- LiSbO2 (P63/mmc), (0001) surface: ML-r2SCAN ionization energy 5.1 eV
- MgC2S3O3 (P213), (100) surface: ML-r2SCAN+rVV10 ionization energy 7.0 eV